Rough figures, taken from calculations and perturbed at random

1. GeO2, mobile interstitial Al in the +3 charge state, α-quartz: approximate r2SCAN long-range migration barrier (along [0 0 1]) 0.35 eV
2. SiC, Zn interstitial with charge +2, 3C: approximate HSE06 diffusion barrier (in all three dimensions) 1.75 eV